Machine-learned estimates follow: all values approximate what the named method would give, and none is a calculation or measurement. Some random noise has been added.

For an extra Zr atom between lattice sites with one Au atom in place of a host In atom as its nearest neighbour in InP (F-43m), the ML-estimated HSE06 pair binding strength (energy by which the neutral pair lies below its separate neutral constituents) is about 2.4 eV.
Question: For monolayer WS2 containing the Mg-on-W substitution and the Nb adatom as nearest neighbours (remark: all defects neutral), what is the pairwise binding energy in ML-estimated HSE06? Answer: about 2.5 eV.
At the ML-estimated HSE06 level, the association energy (energy released on pairing, with all species neutral) for Be substituting for B as a nearest neighbour of the Bi_As substitutional defect in zinc-blende BAs is 0.60 eV.
Entry for the nearest-neighbour pair of interstitial W and one Ag atom in place of a host Ga atom in β-Ga2O3: ML-estimated HSE06 neutral-state binding energy = 6.3 eV.
Checked the ML-estimated HSE06 neutral complex binding energy for the nearest-neighbour pair of Y on the Ti sublattice and a vacant O site in rutile TiO2 and got 3.14 eV.
For LaAlO3 with As occupying one O site sitting right next to one Ni atom in place of a host La atom, the pair binding energy (energy of the isolated neutral defects minus that of the neutral pair) expected from ML-estimated HSE06 is about 3.15 eV.
For the Fe-on-Al substitution next to the Fe interstitial in AlAs (F-43m), the binding energy (energy released when two neutral defects form a neutral pair) expected from ML-estimated HSE06 is 1.0 eV.
Entry for substitutional Hf on the Zn site immediately neighbouring S substituting for O in InGaZnO4: ML-estimated HSE06 neutral-state binding energy = -0.8 eV.
